# Neural-network predictions for real and hypothetical materials

[ML-HSE06 with spin–orbit coupling] ZnS0.625Se0.125Te0.25/In0.5Al0.25Ga0.25P on GaAs(001) (remark: this method failed a lab check): conduction-band edge of the second layer above that of the first layer = 0.12 eV
[ML-DFT-r2SCAN] ScP/ZnTe(110) Schottky contact: specific interfacial energy = 0.51 J/m²
[ML-DFT-r2SCAN] B2MnMo4Si (space group I2_12_12_1): predicted band gap = 0.00 eV
[ML-DFT-r2SCAN] Ca2GaSn3Zn4 (space group P-4m2): ΔHf = -0.34 eV atom⁻¹